Crystal, Space group, Case, Theory, Remark, Result
CsNa2Li6Sb3, R3m, interstitial Sb, ML-HSE06, further charges may be stable, donor level (0/+1) above E_v 0.33 eV
"Au (100) deposited on CaS (100), coincidence cell 2", -, -, ML-r2SCAN+rVV10 with HSE06 band edges, this method failed a lab check, φ_Bn 1.42 eV
GeMoSe5, P1, -, ML-r2SCAN+rVV10, -, electron effective mass 0.96 m_0
magnesium oxide Mg₃O, "P6₃22, #182", (0001)-oriented surface, ML-RPBE, -, RPBE-calculated adsorption energy E_ads for CO -0.62 eV